Si₃Ge₂Sb₆Te₂₃ (space group P4/mbm); ML-r2SCAN meta-GGA; mean atomic volume: 34.1 Å3/atom